Surrogate-model predictions

| Compound | Functional | Remark | Result |
|---|---|---|---|
| cubic Rh$_2$P(111) grown on trigonal Pr$_2$O$_2$S(0001) | surrogate r2SCAN+rVV10 | this method failed a lab check: work of separation | interface separation energy 1.6 J/m^2 |
| Ag(001) on C-ended W2C(110) (ζ-Fe2N structure) | surrogate r2SCAN+rVV10 | this method has passed no lab check, and failed one on pairs that react | work of interfacial separation per unit area 2.2 J/m^2 |
| baddeleyite-structured ZrO$_2$(111)–Ti(0001) interface | surrogate r2SCAN+rVV10 | this method failed a lab check: a work of adhesion's change between two substrates | work of interfacial separation per unit area 2.8 J/m^2 |
| tetragonal zirconia-structured ZrO$_2$(001)–Ir(111) interface | surrogate r2SCAN+rVV10 | this method failed a lab check: a work of adhesion's change between two substrates | work of interfacial separation per unit area 1.4 J/m^2 |
| Sn(100) on Ti5Si3(10−10) (Mn5Si3 structure) | surrogate r2SCAN+rVV10 | this method has passed no lab check, and failed one on pairs that react | work of interfacial separation per unit area 2 J/m^2 |
| MgF$_2$(100)–Al(001) interface | surrogate r2SCAN+rVV10 | this method failed a lab check: a work of adhesion's change between two substrates | work of interfacial separation per unit area 0.2 J/m^2 |
| hexagonal LaGa$_2$(10$\bar{1}$2) grown on cubic Ir(110) | surrogate r2SCAN+rVV10 | - | interface separation energy 4.1 J/m^2 |
| YF$_3$(010)–Au(001) interface | surrogate r2SCAN+rVV10 | this method failed a lab check: a work of adhesion's change between two substrates | work of interfacial separation per unit area 0.4 J/m^2 |
| Pb(111) on Ta2O5(100) (B-type pentoxide structure) | surrogate r2SCAN+rVV10 | this method failed a lab check: a work of adhesion's change between two substrates | work of interfacial separation per unit area 0.4 J/m^2 |
| P-3m1 PtSe2(0001) on P63mc ZnO(0001)A | surrogate r2SCAN+rVV10 | this method failed a lab check: work of separation | interface separation energy 0.7 J/m^2 |
| cubic MgAu(100) grown on orthorhombic Fe$_3$Al$_2$Si$_4$(021) | surrogate r2SCAN+rVV10 | - | interface separation energy 2.4 J/m^2 |
| tetragonal ZrSiSe(001) grown on tetragonal ZnGeAs$_2$(100) | surrogate r2SCAN+rVV10 | this method failed a lab check: work of separation | interface separation energy 0.2 J/m^2 |
| cubic YZn(110) grown on hexagonal BaAg$_5$(11$\bar{2}$1) | surrogate r2SCAN+rVV10 | - | interface separation energy 1.9 J/m^2 |
| rhombohedral Sb(01$\bar{1}$5) grown on orthorhombic CaPtO$_3$(010) | surrogate r2SCAN+rVV10 | this method failed a lab check: work of separation | interface separation energy 2.2 J/m^2 |
| ZnTiO$_3$(0001)–Pb(111) interface | surrogate r2SCAN+rVV10 | this method failed a lab check: a work of adhesion's change between two substrates | work of interfacial separation per unit area 0.7 J/m^2 |
| Fm-3m Ag(110) on P6322 Ni3N(0001) | surrogate r2SCAN+rVV10 | - | interface separation energy 2.7 J/m^2 |
| cubic Pd$_{13}$Te$_3$(100) grown on cubic ScAl$_3$(100) | surrogate r2SCAN+rVV10 | - | interface separation energy 4.3 J/m^2 |
| trigonal MgI$_2$(0001) grown on cubic BaTe(100) | surrogate r2SCAN+rVV10 | - | interface separation energy 0.2 J/m^2 |
| cubic VRh$_3$(111) grown on cubic NiAl(111) | surrogate r2SCAN+rVV10 | - | interface separation energy 4.2 J/m^2 |
| P63/mmc Ti2AlC(0001) on Fd-3m LaMg2(110) | surrogate r2SCAN+rVV10 | - | interface separation energy 2.5 J/m^2 |
| tetragonal HfH$_2$(101) grown on orthorhombic Sr$_2$Sn(100) | surrogate r2SCAN+rVV10 | this method failed a lab check: work of separation | interface separation energy 0.8 J/m^2 |
| orthorhombic BaTiO$_3$(010) grown on cubic ZnAl$_2$O$_4$(110) | surrogate r2SCAN+rVV10 | - | interface separation energy 2.8 J/m^2 |
| trigonal V$_6$C$_5$(0001) grown on tetragonal CdZnTe$_2$(100) [zincblende (110)] | surrogate r2SCAN+rVV10 | this method failed a lab check: work of separation | interface separation energy 1.4 J/m^2 |
| cubic Co(111) grown on hexagonal Ti$_2$AlC(0001) | surrogate r2SCAN+rVV10 | - | interface separation energy 4.8 J/m^2 |